Q: What does an ML model of a learned potential give for a-GeAsSe (atomic ratio Ge:As:Se = 26:10:64)?
A: The density is 4.01 g/cm^3.